| compound | space group | case | theory | remark | result |
|---|---|---|---|---|---|
| orthorhombic Pu3Th3CuSi2C | Cmme, No. 67 | - | ML-r2SCAN | - | modulus of rigidity 44 GPa |
| monoclinic GdZr7Mn14Tl3S31 | C2/m, No. 12 | - | ML-r2SCAN+rVV10 | - | formation energy -1.4 eV per atom |
| ZnTe(001) with a HfSi overlayer | - | - | ML-r2SCAN | - | interface energy 1.0 J m-2 |
| K2NaAl3GeSb4 | P-1 | - | ML-r2SCAN+rVV10 | - | formation energy -0.4 eV per atom |
| PtTe2 on ZnTe(001) | - | - | ML-r2SCAN | - | interface energy 0.7 J m-2 |
| orthorhombic RaPd2Sn(001) surface | Pmmn, No. 59 | - | ML-RPBE | - | E_ad of N using RPBE 1.1 eV |
| tetragonal ordered Ga0.5In0.5N | I-42d, No. 122 | vacancy on the N sublattice (VN) | ML-DD-RSH-CAM | further charges may be stable | (+/0) donor level above the valence band 1.6 eV |
| Co on GaSb(110) | - | - | ML-r2SCAN | - | interface energy 1.7 J m-2 |